- Mn7V4As4 (Pnma, No. 62): ML-r²SCAN degree of transport spin polarisation 15 %
- Zr2Ni3Al (R-3m, No. 166): ML-r²SCAN degree of transport spin polarisation 0 %